Crystal & Functional & Interfacial energy [J m⁻²] \\
\hline
YAg/CdZnTe₂(001) metal-semiconductor junction & ML-DFT (r2SCAN) & -0.98 \\
V₂Ga₅/InP(110) metal-semiconductor junction & ML-DFT (r2SCAN) & 1.02 \\